Surrogate-model predictions for known or invented materials

[ML-r²SCAN+rVV10] melt-quenched amorphous 70MgO–30SiO₂ (mol%) (remark: a learned potential made the glass): elastic modulus = 112 GPa
[ML-r²SCAN+rVV10] melt-quenched amorphous Ge₃₀Sn₅Se₃₈Si₂₇ (remark: a learned potential made the glass): elastic modulus = 42 GPa
[ML-r²SCAN+rVV10] melt-quenched amorphous W₂₆Te₅₇S₁₇ (remark: a learned potential made the glass): elastic modulus = 31 GPa
[ML-r²SCAN+rVV10] amorphous Nb57Ti25Ge9Si9 oxide (remark: a learned potential made the glass): elastic modulus = 75 GPa
[ML-DFT-r2SCAN] a-Ti₆₃Ni₂₄Hf₈B₅ (remark: a learned potential made the glass; the modulus is about 15% above a fully relaxed glass's): elastic modulus = 100 GPa
[ML-r²SCAN+rVV10] melt-quenched amorphous 57.5La₂O₃–22SiO₂–12.6ZrO₂–7.9HfO₂ (mol%) (remark: a learned potential made the glass): elastic modulus = 85 GPa
[ML-r²SCAN+rVV10] melt-quenched amorphous Ta₇₈H₁₄B₈ (ρ = 1.981 g/cm³) (remark: a learned potential made the glass): elastic modulus = 162 GPa
[ML-r²SCAN+rVV10] melt-quenched amorphous Hf₀.₆₄Al₀.₂₁Bi₀.₁₅O₁.₁₂₉N₀.₄₆₁ (remark: a learned potential made the glass): elastic modulus = 140 GPa